Output of a DFT surrogate:

[ML-DFT-r2SCAN] ordered CdTe0.5S0.5 (I-42d): total (electronic + ionic) dielectric constant = 10
[ML-r2SCAN+rVV10] SbAsSSe2 (R3m): electron effective mass = 0.20 m0
[ML-DFT-r2SCAN] Hf (P63/mmc), dilute Mo solute: enthalpy of solution from the pure element = 1.2 eV
[ML-BEEF-vdW, on RPBE's structures] Ti3Pt2Au2C2(0001) surface (R-3m): H adsorption energy (BEEF-vdW) = 0.3 eV
[ML-r2SCAN+rVV10] Ba2SrAsP (Cmc2_1) (remark: without LO-TO splitting): highest optical phonon frequency at Γ = 226 cm^-1
[ML-r2SCAN with hybrid band edges] Si0.9Al0.1O1.95/InGaP2 interface (remark: a learned potential made the glass; this method failed a lab check): band offset CBM(Si0.9Al0.1O1.95) − CBM(InGaP2) = 3.9 eV
[ML-DFT-r2SCAN] CuAlZrS4 (P4122), (001) surface: valence band maximum below the vacuum level = 5.6 eV
[ML-HSE06 on a learned potential's paths] Sr6NCr(BO3)6 (R-3), strontium diffusion via vacancies, ion charge: 2, path: the easiest: E_m = 1.5 eV